Values estimated by a neural network for materials that may not exist

| compound | space group | case | method | remark | result |
|---|---|---|---|---|---|
| AlAgS$_2$ | Pna2$_1$, orthorhombic | temperature: 300 | ML-r2SCAN+rVV10 | - | isotope-pure κ$_{ph}$ at room temperature, averaged over directions (BTE, r2SCAN) 0.98 W/(m·K) |
| Ge$_6$BN$_2$ | P4$_2$/mnm, tetragonal | - | ML-r²SCAN | without LO-TO splitting | maximum zone-center phonon frequency (no LO-TO splitting) 1105 cm-1 |
| ZnAl$_2$O$_4$(001)–NiAl(110) interface | - | - | ML-r2SCAN+rVV10 | this method failed a lab check | work of interfacial separation per unit area 0.91 J m⁻² |
| AlGaN2 | Pmc21 | Ga and Al on each other's sites, charge: 0 | ML-r²SCAN | - | site-exchange energy for two neighboring atoms 0.06 eV |